At the ML-r2SCAN+rVV10 level, LaAsS3 [No. 33] shows an effective mass of a hole (m*h) of 0.65 m_e.
At the ML-r2SCAN level, LuRaAsH2 [No. 63] shows an effective mass of a hole (m*h) of 0.34 m_e.
According to ML-r2SCAN+rVV10, AlHgCl4 [No. 2] has an effective mass of a hole (m*h) of 4.9 m_e.
At the ML-HSE06 with spin-orbit coupling where it matters, averaged at 300 K level, CaTl8Te5 [No. 166] (carriers: both) shows an average effective mass of holes with the HSE06 hybrid functional of 0.236 m_e.